Surrogate-model predictions for possibly hypothetical materials.

ML-r2SCAN run on (100)-oriented BaGa4Nb4Se24Sr7 surface (P-43m) finished: surface energy = 0.37 J/m²
ML-HSE06 run on (0001)-oriented As2O7Si surface (P63/m), from the bulk band edges finished: ionisation energy = 10.62 eV
ML-r2SCAN+U+rVV10 run on LiO4PtV (Pnma) finished: predicted band gap = 1.58 eV
ML-r2SCAN run on Be4CrMo (P-3m1) finished: bare plasma frequency ω_pl = 2.11 eV
ML-PBE0 run on Cl2Mg (Fd-3m) finished: optical dielectric constant = 2.62
ML-r2SCAN+rVV10 run on Sb (R-3m), Hf as a dilute alloying solute finished: enthalpy of solution from the pure element = 0.71 eV
an ML model of the study of a defect (r2SCAN, against HSE06's band edges) run on ZnSnP2 (I-42d), Cu on Zn's site (remark: further charges may be stable) finished: formation energy of the defect with the Fermi level at mid-gap, under growth conditions that favour it = 0.30 eV
ML-r2SCAN with HSE06's shift run on a-Si0.46Mg0.38Sr0.16O1.46 (remark: a learned potential made the glass; this method failed a lab check) finished: predicted E_g (Tauc) = 5.86 eV
ML-DD-RSH-CAM run on Ag2Al2Se3Te (C2), selenium vacancy defect (Vac_Se) (remark: further charges may be stable) finished: acceptor ionization energy (0/-) = 2.07 eV
ML-HSE06 run on Sr2La3NbTe8 (Pbcn) finished: predicted band gap = 0.79 eV
ML-r2SCAN run on PaSn2 (P6422) finished: ρ(300 K) = 54 μΩ·cm
ML-r2SCAN with HSE06 band edges run on TiNi/GaP(001) metal-semiconductor junction (remark: this method failed a lab check) finished: n-type Schottky barrier height = 1.04 eV
ML-r2SCAN run on amorphous magnesium germanium oxynitride (Ge/(Mg+Ge) = 0.35, N/(N+O) = 0.29) (remark: a learned potential made the glass) finished: predicted band gap (tail states included) = 2.68 eV
ML-r2SCAN run on As11BiGa12 (Cmm2) finished: lattice contribution to the thermal conductivity at 300 K (directional average, single isotope per element, r2SCAN + BTE) = 17.0 W/m-K
ML-HSE06 run on C26H16N6 (P-1) finished: predicted band gap = 2.38 eV
ML-r2SCAN run on ZrW2/3C-SiC(001) metal-semiconductor junction finished: specific interface energy γ_i = 1.70 J/m²